Task: estimate the ML-GW (G₀W₀@r²SCAN) result for AgAuF4 [C2/c].
Answer: predicted Eg^dir (with SOC) 3.71 eV

Task: estimate the ML-r²SCAN result for ZnIr₂Mg₃Mn₃ [P-62m, No. 189].
Answer: lowest Drude plasma frequency 2.69 eV